Machine-learning estimates for real and hypothetical materials.

We ran ML-r2SCAN+rVV10 on melt-quenched amorphous Si0.11Sb0.05S0.84 (remark: a learned potential made the glass) and found that its mass density ρm is 2.19 g/cm3.

We ran ML-r2SCAN+rVV10 on amorphous Si59Hf20La15Ca6 oxide (remark: a learned potential made the glass) and found that its mass density ρm is 4.35 g/cm3.

We ran ML-r2SCAN+rVV10 on melt-quenched amorphous hafnium scandium tellurium oxynitride (Sc/(Hf+Sc+Te) = 0.17, Te/(Hf+Sc+Te) = 0.06, N/(N+O) = 0.5) (remark: a learned potential made the glass) and found that its mass density ρm is 8.86 g/cm3.

We ran ML-r2SCAN+rVV10 on melt-quenched amorphous In0.18Si0.13Te0.69 (remark: a learned potential made the glass) and found that its mass density ρm is 5.20 g/cm3.

When melt-quenched amorphous Ge0.29Sb0.21Te0.17S0.33 is calculated with ML-r2SCAN+rVV10 (remark: a learned potential made the glass), the mass density ρm is 4.63 g/cm3.

We ran ML-r2SCAN+rVV10 on amorphous Ge39Sb9Te24S28 (remark: a learned potential made the glass) and found that its mass density ρm is 4.68 g/cm3.

When melt-quenched amorphous Ti0.52Hf0.48O2 is calculated with ML-r2SCAN+rVV10 (remark: a learned potential made the glass), the mass density ρm is 6.74 g/cm3.

We ran ML-r2SCAN+rVV10 on melt-quenched amorphous Si0.67Ba0.15Al0.13Zr0.05O1.78 (remark: a learned potential made the glass) and found that its mass density ρm is 3.04 g/cm3.

We ran ML-r2SCAN+rVV10 on melt-quenched amorphous Zr0.22In0.18Se0.6 (remark: a learned potential made the glass) and found that its mass density ρm is 5.38 g/cm3.

When amorphous Te91Co9 oxynitride with 39% N is calculated with ML-r2SCAN+rVV10 (remark: a learned potential made the glass), the mass density ρm is 5.24 g/cm3.

We ran ML-r2SCAN meta-GGA on a-Ni0.44Ta0.34Si0.22 (remark: a learned potential made the glass) and found that its mass density ρm is 11.59 g/cm3.

When melt-quenched amorphous As0.27Te0.3Se0.43 is calculated with ML-r2SCAN+rVV10 (remark: a learned potential made the glass), the mass density ρm is 4.89 g/cm3.

We ran ML-r2SCAN meta-GGA on a-Fe0.71Co0.13B0.16 (remark: a learned potential made the glass) and found that its mass density ρm is 7.57 g/cm3.

When amorphous Te53Ti19Se19S9 is calculated with ML-r2SCAN+rVV10 (remark: a learned potential made the glass), the mass density ρm is 4.99 g/cm3.

We ran ML-r2SCAN+rVV10 on amorphous B65In25Mg10 oxide (remark: a learned potential made the glass) and found that its mass density ρm is 3.67 g/cm3.

We ran ML-r2SCAN+rVV10 on melt-quenched amorphous Si0.74Mg0.22Ti0.04O1.78 (remark: a learned potential made the glass) and found that its mass density ρm is 2.49 g/cm3.

We ran ML-r2SCAN meta-GGA on melt-quenched amorphous W0.57Si0.43 (remark: a learned potential made the glass) and found that its mass density ρm is 13.16 g/cm3.

We ran ML-r2SCAN+rVV10 on melt-quenched amorphous Ge0.29As0.18Se0.53 (remark: a learned potential made the glass) and found that its mass density ρm is 4.43 g/cm3.

We ran ML-r2SCAN+rVV10 on melt-quenched amorphous tantalum magnesium oxynitride (Mg/(Ta+Mg) = 0.15, N/(N+O) = 0.5) (remark: a learned potential made the glass) and found that its mass density ρm is 8.44 g/cm3.

We ran ML-r2SCAN meta-GGA on a-Mn0.79Ge0.06B0.15 (remark: a learned potential made the glass) and found that its mass density ρm is 6.13 g/cm3.

When amorphous Mo42Fe58 is calculated with ML-r2SCAN meta-GGA (remark: a learned potential made the glass), the mass density ρm is 8.92 g/cm3.

When melt-quenched amorphous Hf0.71Ge0.19Ta0.1O2.05 is calculated with ML-r2SCAN+rVV10 (remark: a learned potential made the glass), the mass density ρm is 8.30 g/cm3.

When melt-quenched amorphous Zn0.8Sn0.12Ge0.08O1.2 is calculated with ML-r2SCAN+rVV10 (remark: a learned potential made the glass), the mass density ρm is 5.67 g/cm3.

When melt-quenched amorphous Nb0.5Ge0.16Sb0.22Se0.12 is calculated with ML-r2SCAN+rVV10 (remark: a learned potential made the glass), the mass density ρm is 7.19 g/cm3.